Q: What does ML-DFT (r2SCAN) give for the Sm–In exchange defect in In1 N4 Sm3 (Cm, monoclinic) (charge: 0)?
A: The energy to exchange two nearby atoms is 0.5 eV.

Task: estimate the ML-r2SCAN with HSE06 band edges result for ErS on Ge(001) (remark: this method failed a lab check; 4f levels left out).
Answer: electron barrier 0.6 eV

Q: What does ML-HSE06 + SOC give for a GaSb/CdSeTe (Te content 25%) heterostructure on a (110) GaSb substrate (remark: this method failed a lab check)?
A: The electron barrier from the first layer into the second is -0.5 eV.

Task: estimate the ML-r2SCAN+rVV10 with HSE06 band edges result for a Ta dopant on a Ga site (TaGa) in rhombohedral HgGa$_{4}$Sb$_{4}$Te (No. 160) (at the chemical potential limit most favorable to the defect) (remark: further charges may be stable).
Answer: formation energy with Fermi level in mid gap 2.9 eV